crystal  space group  system  functional  remark  result
cesium scandium telluride CsScTe2  P63/mmc, hexagonal  -  ML-r²SCAN+rVV10  -  conduction-band effective mass 0.63 mₑ
SnZnAsP (001)  I212121, orthorhombic  from the bulk band edges  ML-HSE06  -  IP 5.31 eV
a-Si0.81Sc0.19O1.16N0.497  -  -  ML-r2SCAN  a learned potential made the glass  predicted electronic band gap taking tail states into account 3.24 eV
a-W21Te9Se70 (at.%)  -  -  ML-r²SCAN+rVV10  a learned potential made the glass  modulus of elasticity in tension 24.0 GPa
Sn7GaIn2Mg2Se14  R-3m, rhombohedral  -  ML-r²SCAN+rVV10  -  B0 51.0 GPa
Ru (10-11)/CaSe (100)  -  -  ML-r²SCAN+rVV10 with HSE06 band edges  this method failed a lab check  Ec − EF at the interface 0.67 eV
PaK2ICl5  Pnc2, orthorhombic  -  ML-HSE06  -  predicted bandgap energy 3.30 eV
Na3B(HPO4)(PO4)(OH)  C2/m  (100) surface, from the bulk band edges  ML-r2SCAN  -  IP 6.65 eV
LaAl0.5Lu0.5O3–BaTiO3 heterointerface grown on Ba0.5Ca0.5HfO3(001)  -  -  an ML model of a dielectric-dependent hybrid with spin–orbit coupling  this method failed a lab check  Ev(LaAl0.5Lu0.5O3) - Ev(BaTiO3) -0.11 eV
Ag (111) on MgF2 (101)  -  -  ML-r²SCAN+rVV10 with HSE06 band edges  -  Ec − EF at the interface 3.12 eV
LiZnPS4  I-4  -  ML-r2SCAN  without LO-TO splitting  highest-frequency Γ mode without LO–TO splitting 542 cm^-1
amorphous SiO2/HfO2 with a mixed-oxide dipole layer (75% U, 25% Dy)  -  -  ML-r2SCAN  a learned potential made the glass; this method failed a lab check; the HfO2 is largely crystalline  threshold voltage shift ΔVth -0.186 V
interface between OsB2 and H-terminated diamond (111)  -  -  ML-r2SCAN  -  interface energy per unit area 1.43 J/m²
Ca2Sr3Si2P (120)  P1, triclinic  -  ML-r2SCAN  -  surface formation energy 0.67 J/m²
AsIO5  Cc, monoclinic  -  ML-r2SCAN  -  formation energy from the elements -0.71 eV/atom
LuS (100) grown on CoGa (110)  -  -  ML-r²SCAN+rVV10  this method failed a lab check  ideal work of separation 2.09 J/m²